# Output of a DFT surrogate (not calculations)

According to ML-HSE06, the (102) Hf3LaO7 surface (space group P-1) (from the bulk band edges) has a VBM depth below vacuum of 3.08 eV.
At the ML-r²SCAN level, Mg6Pt2Si (space group P-62c) shows an enthalpy of formation of -0.51 eV/atom.
According to ML-r2SCAN+U+rVV10 and HSE06, NiHfTeO6 (space group P-31c) has an ion-clamped dielectric constant of 3.96.
According to ML-HSE06, Mg2Fe4MoO11 (space group P2) has a predicted VBM–CBM gap of 2.88 eV.
According to an ML model of a learned potential, amorphous Sb35As13Te52 has a density (d) of 5.93 g/cm^3.
According to ML-r2SCAN+rVV10, cubic FeSi (110) with a trigonal CaZn2As2 (10-11) overlayer (remark: this method failed a lab check) has a work of separation per unit area of 1.46 J m⁻².
According to ML-r2SCAN+rVV10, a neutral vacancy on the arsenic sublattice (VAs) in Sr5As2S2 (space group Pmc2_1) (arsenic-rich environment) has an E_f of 3.78 eV.
According to ML-r2SCAN+rVV10 with HSE06 band edges, a tetragonal Hf2Ge (112)/hexagonal PrBr3 (10-10) stack (remark: this method failed a lab check; 4f levels left out) has a Schottky barrier Φn of 0.63 eV.
According to ML-HSE06, LaRuGeF (space group P4/nmm) has a predicted VBM–CBM gap of 0.00 eV.
According to ML-r2SCAN+rVV10, a-C46N54 (at.%, 1.629 g/cm3) (remark: a learned potential made the glass) has a modulus of elasticity in tension of 56 GPa.
At the ML-r²SCAN level, HfHoAs2 (space group P63mc) (remark: 4f levels left out) shows a predicted VBM–CBM gap of 0.00 eV.
According to ML-r2SCAN+rVV10, tetragonal HfO2 (100) with a trigonal Ti3O (0001) overlayer, coincidence cell 2 (remark: this method failed a lab check) has a work of separation per unit area of 2.54 J m⁻².
According to ML-r²SCAN, La4Hf4GaB3O20 (space group C2/c) has an enthalpy of formation of -3.44 eV/atom.
According to ML-HSE06 + SOC, In0.875Ga0.125As/In0.8125Al0.1875As on In0.625Al0.375As(001) (remark: this method failed a lab check) has a VBM of In0.875Ga0.125As relative to In0.8125Al0.1875As of 0.13 eV.
According to an ML model of a dielectric-dependent hybrid + SOC, the β-Al0.25In0.5Ga1.25O3/β-(AlxGa1−x)2O3 (x = 0.75) interface, pseudomorphic on β-Ga2O3(−201) (remark: this method failed a lab check) has a CBM of β-Al1.5Ga0.5O3 relative to β-Al0.25In0.5Ga1.25O3 of 1.25 eV.
According to ML-r2SCAN+U, Ag2NiCl4 (space group C2) (remark: without LO-TO splitting) has a maximum zone-center phonon frequency (no LO-TO splitting) of 281 1/cm.
According to an ML model of a dielectric-dependent hybrid + SOC, the β-AlGaO3/β-(AlxIn1−x)2O3 (x = 0.75) interface, pseudomorphic on β-AlIn0.5Ga0.5O3(010) (remark: this method failed a lab check) has a VBM of β-AlGaO3 relative to β-Al1.5In0.5O3 of 0.27 eV.
At the ML-r²SCAN level, a dilute V solute in face-centered cubic elemental magnesium shows an impurity solution energy relative to its pure element of 0.93 eV.
According to ML-RPBE, the (100) surface of LaZn3Si (space group I4mm) has an Ead of O using RPBE of -1.56 eV.
According to ML-HSE06, on the structure from r2SCAN+U, RbGeB3O7 (space group Pna2_1) has an ion-clamped dielectric constant of 2.38.
According to ML-r2SCAN with hybrid band edges, In2AsP covered by a-Al0.8Sc0.2O1.5 (remark: a learned potential made the glass; this method failed a lab check) has a CBM of Al0.8Sc0.2O1.5 relative to In2AsP of 3.33 eV.
At the ML-HSE06 + SOC level, the AlAs1−xPx (x = 0.6875)/GaP interface, pseudomorphic on Al0.25Ga0.75P(001) (remark: this method failed a lab check) shows a CBM of GaP relative to AlAs0.3125P0.6875 of 0.57 eV.
At the ML-r²SCAN level, Ca5In2P6 (space group Pbam) shows a hole eff. mass of 0.59 m_e.
According to ML-r2SCAN+U, GdInO2 (space group P-3m1) (remark: without LO-TO splitting) has a maximum zone-center phonon frequency (no LO-TO splitting) of 522 1/cm.